{"compound": "Nb2SbN", "space_group": "P63/mmc, hexagonal", "system": "nitrogen interstitial migration, path: the easiest", "method": "ML-r²SCAN on a learned potential's paths", "migration barrier [eV]": 1.14}
{"compound": "Sn4SbTeAsS", "space_group": "P63/mmc", "method": "ML-DFT (r2SCAN)", "bulk modulus [GPa]": 51.2}
{"compound": "Sn3Pt gate on a-HfSiO4, with 7 O/nm² at the interface", "method": "ML-DFT (r2SCAN)", "remark": "a learned potential made the glass", "unrelaxed work of separation [J/m²]": 1.66}
{"compound": "SrAlSiN3(13-3) surface", "space_group": "Cc, monoclinic", "method": "ML-r²SCAN+rVV10", "ionization potential [eV]": 4.21}
{"compound": "RaMn2Ni", "space_group": "Cmcm, orthorhombic", "method": "ML-r²SCAN+rVV10", "bulk modulus [GPa]": 37.9}
{"compound": "ReRu2OsIr4", "space_group": "Amm2, orthorhombic", "method": "ML-DFT (r2SCAN)", "bulk modulus [GPa]": 367}
{"compound": "Si1−xSnx (x = 0.125)/Si1−xGex (x = 0.0625) interface, pseudomorphic on Si0.84375Ge0.15625(001)", "method": "ML-HSE06 with spin–orbit coupling", "remark": "this method failed a lab check", "hole barrier from the first layer into the second [eV]": 0.39}
{"compound": "Mg3HgO4", "space_group": "Cmmm", "system": "Yb on Mg's site", "method": "ML-r²SCAN with HSE06 band edges", "remark": "further charges may be stable", "transition level above valence band (+1/0) [eV]": 1.98}
{"compound": "Pt4Cu3", "space_group": "R3, rhombohedral", "method": "ML-r²SCAN+rVV10", "predicted band gap [eV]": 0.00}
{"compound": "orthorhombic Ba3P4(010)/rhombohedral Al2O3(01-12)", "method": "ML-r²SCAN+rVV10 with HSE06 band edges", "valence offset (film less substrate) [eV]": 4.11}
{"compound": "P63/mmc Re(0001) on P4mm PbTiO3(100)", "method": "ML-r²SCAN+rVV10 with HSE06 band edges", "remark": "this method failed a lab check", "electron barrier [eV]": 0.43}
{"compound": "amorphous La0.61Si0.26Al0.13OxNy (N/(N+O) = 0.31)", "method": "ML-hybrid DFT (HSE06)", "remark": "a learned potential made the glass", "predicted gap with tail states [eV]": 3.81}